Values estimated by a neural network for real and hypothetical materials (not first-principles results).

ML-r2SCAN run on Na5Nd5P20N24O16 (space group P21/m) finished: mh = 2.6 m_0